Learned estimates of DFT results:

At the ML-r2SCAN with HSE06 band edges level, a magnesium monovacancy (V_Mg) in tetragonal Mg2Al5SiGeAs9 (I-42m, #121) (in the growth that favours it most) (remark: further charges may be stable) shows a defect formation energy at mid-gap of 1.81 eV.
According to ML-r2SCAN with HSE06 band edges, a silver substitutional on oxygen (Ag_O) in trigonal Cs3(TeO3)I (P3, #143) (in the growth that favours it most) (remark: further charges may be stable) has a defect formation energy at mid-gap of 1.98 eV.
According to ML-r2SCAN with HSE06 band edges, Cu on Mg's site in MgCu2SnS4 (P3121) (in the growth that favours it most) (remark: further charges may be stable) has a defect formation energy at mid-gap of 0.19 eV.
At the ML-r2SCAN with HSE06 band edges level, an yttrium-on-tellurium antisite defect (Y_Te) in rhombohedral Y6TeO12 (R-3, #148) (in the growth that favours it most) (remark: further charges may be stable) shows a defect formation energy at mid-gap of 2.48 eV.
According to an ML model of the study of a defect (r2SCAN, against HSE06's band edges), a lithium interstitial defect (Li_i) in triclinic ordered Hf0.5Ti0.5O2 (P-1, #2) (remark: further charges may be stable) has an E_form (mid-gap Fermi level, growth conditions favoring the defect) of -0.42 eV.
According to an ML model of the study of a defect (r2SCAN, against HSE06's band edges), a hydrogen interstitial defect (H_i) in rhombohedral ordered In1.5Al0.5O3 (R-3, #148) (remark: further charges may be stable) has an E_form (mid-gap Fermi level, growth conditions favoring the defect) of 0.06 eV.
At the ML-r2SCAN with HSE06 band edges level, a native indium interstitial (In_i) in monoclinic Ca3In2P4 (C2/c, #15) (in the growth that favours it most) (remark: further charges may be stable) shows a defect formation energy at mid-gap of 2.50 eV.
According to ML-r2SCAN with HSE06 band edges, interstitial H in Cd4ZnS5 (R3m) (in the growth that favours it most) (remark: further charges may be stable) has a defect formation energy at mid-gap of 1.19 eV.
According to ML-r2SCAN+rVV10 with HSE06 band edges, a tellurium substitutional on arsenic (Te_As) in orthorhombic RbGe3As3 (Pnma, #62) (in the growth that favours it most) (remark: further charges may be stable) has a defect formation energy at mid-gap of 1.09 eV.
According to ML-r2SCAN with HSE06 band edges, an oxygen monovacancy (V_O) in monoclinic RbYHf2O6 (C2/m, #12) (in the growth that favours it most) (remark: further charges may be stable) has a defect formation energy at mid-gap of -0.08 eV.
According to ML-r2SCAN+rVV10 with HSE06 band edges, Ru vacancy in RuS2 (R3m) (in the growth that favours it most) (remark: further charges may be stable) has a defect formation energy at mid-gap of 1.95 eV.
According to ML-r2SCAN with HSE06 band edges, an aluminum substitutional on yttrium (Al_Y) in orthorhombic Y3GaS6 (Cmc21, #36) (in the growth that favours it most) (remark: further charges may be stable) has a defect formation energy at mid-gap of 1.03 eV.